# ML estimates for materials that may not exist (not simulated directly)

| Crystal | Space group | Case | Theory | Remark | Ionization potential [eV] |
|---|---|---|---|---|---|
| As2S3 | P-3m1 | (0001) surface, from the bulk band edges | ML-DFT-HSE06 | - | 6.0 |
| Ca₂RuF₈ | #12 | (001) surface, from the bulk band edges | ML-DFT-HSE06 | - | 8.7 |
| Ta<sub>7</sub>Ge<sub>3</sub>RuO<sub>26</sub> | #9 | (13-1) surface, from the bulk band edges | ML-DFT-HSE06 | - | 8.6 |
| Fr<sub>2</sub>VSeS<sub>2</sub> | #12 | (10-1) surface, from the bulk band edges | ML-r2SCAN+rVV10 | - | 3.4 |
| Ba<sub>2</sub>Y<sub>2</sub>ZnW<sub>2</sub>O<sub>12</sub> | #148 | (0001) surface, from the bulk band edges | ML-DFT-HSE06 | - | 6.0 |
| Sr<sub>3</sub>MnV<sub>2</sub>O<sub>8</sub> | #64 | (310) surface, from the bulk band edges | ML-r2SCAN+U | - | 4.1 |
| SrMgHf<sub>2</sub>S<sub>6</sub> | #12 | (31-1) surface, from the bulk band edges | ML-r2SCAN+rVV10 | - | 6.1 |
| CuInSiSe4 | I-4 | (100) surface, from the bulk band edges | ML-DFT-HSE06 | - | 6.6 |
| P<sub>2</sub>Se<sub>7</sub> | #14 | (010) surface, from the bulk band edges | ML-r2SCAN+rVV10 | - | 5.9 |
| K<sub>2</sub>Ba(NO<sub>2</sub>)<sub>4</sub> | #12 | (001) surface, from the bulk band edges | ML-DFT-r2SCAN | - | 5.5 |
| ZrO<sub>2</sub> | #136 | (110) surface, from the bulk band edges | ML-DFT-HSE06 | - | 8.5 |
| Zn<sub>2</sub>GaTaO<sub>6</sub> | #87 | (101) surface, from the bulk band edges | ML-DFT-HSE06 | - | 7.3 |
| C14H16K2F6I6O8S2 | C2/m | (100) surface, from the bulk band edges | ML-DFT-HSE06 | - | 5.8 |
| YGe<sub>2</sub>N<sub>3</sub> | #64 | (001) surface, from the bulk band edges | ML-r2SCAN+rVV10 | - | 4.9 |
| ThCoBi | F-43m | (110) surface, from the bulk band edges | ML-r2SCAN+rVV10 | - | 3.8 |
| YAuSe<sub>2</sub> | #57 | (110) surface, from the bulk band edges | ML-DFT-HSE06 | - | 5.9 |
| Ca3NF3 | Pm-3m | (210) surface, from the bulk band edges | ML-DFT-HSE06 | - | 3.6 |
| YTaF<sub>8</sub> | #7 | (010) surface, from the bulk band edges | ML-DFT-HSE06 | - | 11.9 |
| Ca<sub>4</sub>Ta<sub>2</sub>O<sub>9</sub> | #14 | (10-4) surface, from the bulk band edges | ML-DFT-HSE06 | - | 7.2 |
| SrVO2(PO4) | P1 | (205) surface, from the bulk band edges | ML-DFT-HSE06 | - | 8.6 |
| Dy<sub>2</sub>PdGeO<sub>6</sub> | #2 | (100) surface, from the bulk band edges | ML-DFT-r2SCAN | 4f levels left out | 5.5 |
| Ba<sub>2</sub>HfSe<sub>2</sub>S<sub>2</sub> | #139 | (100) surface, from the bulk band edges | ML-r2SCAN+rVV10 | - | 5.0 |
| Mn15NiH7F25 | P3 | (10-11) surface, from the bulk band edges | ML-DFT-HSE06 | - | 6.0 |
| Ag<sub>2</sub>CdGeTe<sub>4</sub> | #121 | (102) surface, from the bulk band edges | ML-r2SCAN+rVV10 | - | 5.2 |
| YNbO<sub>4</sub> | #62 | (001) surface, from the bulk band edges | ML-DFT-r2SCAN | - | 7.9 |
| ordered In<sub>0.25</sub>Ga<sub>0.75</sub>Sb | #215 | (100) surface, from the bulk band edges | ML-DFT-HSE06 | - | 4.6 |
| CaF3 | R-3 | (01-12) surface, from the bulk band edges | ML-DFT-HSE06 | - | 10.3 |
| Ba<sub>12</sub>Sr<sub>8</sub>P<sub>10</sub>O<sub>5</sub> | #139 | (101) surface, from the bulk band edges | ML-DFT-HSE06 | - | 2.6 |
| alpha-Zr<sub>2</sub>N<sub>2</sub>S | - | (10-10) surface, from the bulk band edges | ML-DFT-HSE06 | - | 6.1 |
| KV4O10F | Cmc21 | (110) surface, from the bulk band edges | ML-DFT-HSE06 | - | 8.5 |
| CoSbS | #14 | (001) surface, from the bulk band edges | ML-DFT-r2SCAN | - | 5.0 |
| YWN<sub>3</sub> | #15 | (001) surface, from the bulk band edges | ML-DFT-HSE06 | - | 6.8 |